Estimates from a network trained on simulations for real and hypothetical materials.

Calculations on tetragonal KNaFeGeO4 (I-4) with ML-r²SCAN+U and HSE06 yield a static permittivity of 8.2.